Predictions of a model fitted to DFT for known or invented materials:

1. PaIn$_3$(10$\bar{1}$0) (P6$_3$/mmc, #194): ML-r2SCAN meta-GGA electron work function 4.01 eV
2. Ca$_8$Hf$_3$SiO$_{16}$(2 1 $\bar{1}$) (P2$_1$/m, #11): ML-r2SCAN meta-GGA ionization energy 4.71 eV
3. GeMoO5 (P2/c): ML-r2SCAN meta-GGA electronic contribution to the dielectric constant from r2SCAN 5.08
4. Ta$_3$Cr$_2$Ga(1 0 1) (P4/mmm, #123): ML-r2SCAN meta-GGA electron work function 4.08 eV
5. ZnLaF5 (C2/c): ML-r²SCAN+U effective mass of holes 2.51 m_e
6. Zr$_2$CO (Pbam, #55), C–Zr antisite pair, charge: 0: ML-r²SCAN+U site-exchange energy for two neighboring atoms 11.82 eV
7. amorphous Ni39Ta50Si11: ML-r2SCAN meta-GGA (remark: a learned potential made the glass; the modulus is about 15% above a fully relaxed glass's) Young's modulus 160 GPa
8. tetragonal Ag1 N4 Zn8 (I4/m): ML-r2SCAN meta-GGA plasma frequency 3.05 eV